Estimates, from a fitted model

Reminder to self: ML-estimated resistivity ρ of NbCu2Si2 = 100 μΩ cm.

Moreover, Tm2STe2 has an ML-estimated static dielectric constant of 17.